Crystal	Symmetry	System	Theory	Remark	Result
Rh3Te2	I4/mmm	(001) surface	ML-r2SCAN	-	work function 4.15 eV
Al2NiZn	Cmcm, No. 63	one aluminum and one nickel atom with their lattice sites swapped, charge: 0	ML-r2SCAN	-	energy to exchange two nearby atoms 1.63 eV
Ti6Bi7YO24	P1, No. 1	substitutional Hf impurity at the Y site	ML-HSE06	further charges may be stable	transition level above valence band (0/-1) 3.78 eV
(011)-oriented RuAl2O5 surface	Cmcm, No. 63	-	ML-r2SCAN	-	ionization energy 5.51 eV
ordered ZnS0.25Se0.75	R3m, No. 160	-	ML-r2SCAN+rVV10	-	mean electron mass 0.153 m_e
PbAsO2Br	Cc, No. 9	-	ML-HSE06+D3	-	estimated band gap 3.84 eV
tetragonal MgSb2O6(001) on a monoclinic MoO2(010) substrate	-	-	ML-r2SCAN+rVV10	this method failed a lab check	work of separation 2.38 J/m²
Re(0001)–VB(101) (CrB type) interface	-	-	ML-r2SCAN+rVV10	this method failed a lab check	work of separation 5.06 J/m²
a-Se-Te-Ga-Sb (31 at.% Te, 16 at.% Ga and 12 at.% Sb, balance Se)	-	-	ML-r2SCAN+D3	a learned potential made the glass	estimated gap without tail states 1.13 eV
ZnNaCN5	Pm, No. 6	-	ML-HSE06	-	electronic permittivity 2.76
N2H7GaF4	C2/m, No. 12	-	ML-HSE06	-	electronic permittivity 2.18
Nb4Na3O12	Im-3, No. 204	neutral O vacancy, under oxygen-rich conditions	ML-r2SCAN	-	defect formation energy -0.11 eV